Compound & Space group & Case & Functional & Remark & Result \\
\hline
amorphous 26.6In$_2$O$_3$-37.8MgO-13.3Al$_2$O$_3$-22.4HfO$_2$ (mol%) & - & - & ML-r2SCAN+rVV10 & a learned potential made the glass & Young's modulus 124 GPa \\
Sm3Y2Pt2Bi & I-42m & - & ML-r2SCAN & - & E$_{form}$ -0.97 eV/atom \\
amorphous 75SiO$_2$-18ZnO-7TiO$_2$ (mol%) & - & - & ML-r2SCAN with HSE06's shift & a learned potential made the glass; this method failed a lab check & predicted optical band gap (Tauc) 4.73 eV \\
ordered Sr$_3$SbAs$_{0.5}$P$_{0.5}$ & P2$_1$/c & nickel-on-strontium substitution & ML-r2SCAN+rVV10 with HSE06 band edges & further charges may be stable & acceptor level (-/0) above E$_v$ 0.90 eV \\
crystalline Sc$_3$Zr deposited on amorphous zirconia, with 4.5 O/nm² at the interface & - & - & ML-r2SCAN & a learned potential made the glass; this method failed a lab check & gate electrode EWF 3.43 eV \\
amorphous W81Ni14Sr5 oxynitride with 6% N & - & - & ML-r2SCAN+rVV10 & a learned potential made the glass & formation energy per atom -2.20 eV/atom \\
amorphous Si53Al33B14 oxide & - & - & ML-r2SCAN+rVV10 & a learned potential made the glass & formation energy per atom -2.95 eV/atom \\
CaSnxGe1−xO3 (x = 0.5)/NaSbO3, (001) orientation, at the in-plane lattice constant of BiAl0.5Y0.5O3 & - & - & an ML model of a dielectric-dependent hybrid + SOC & this method failed a lab check & conduction band lineup (NaSbO$_3$ measured from CaSn$_{0.5}$Ge$_{0.5}$O$_3$) -1.56 eV \\
ordered In$_{0.125}$Al$_{0.875}$N & Cm & nitrogen-on-aluminum antisite & ML-HSE06 & further charges may be stable & acceptor level (-/0) above E$_v$ 2.53 eV \\
Cd$_2$GeMg$_2$O$_6$Te$_4$ & P2$_1$/c & - & ML-r2SCAN, averaged at 300 K, over all directions & - & ⟨m$_h$*⟩ 0.52 m₀ \\
junction between In$_{0.1875}$Ga$_{0.8125}$As$_{0.75}$Sb$_{0.25}$ and In$_{0.6875}$Al$_{0.125}$Ga$_{0.1875}$P on Al$_{0.5625}$Ga$_{0.4375}$P(001) & - & - & ML-HSE06 + SOC & this method failed a lab check & valence band lineup (In$_{0.1875}$Ga$_{0.8125}$As$_{0.75}$Sb$_{0.25}$ measured from In$_{0.6875}$Al$_{0.125}$Ga$_{0.1875}$P) 0.99 eV \\
Mg4IrPtSi2 & P-6m2 & (11-22) surface & ML-RPBE & - & H adsorption energy (RPBE) -0.37 eV \\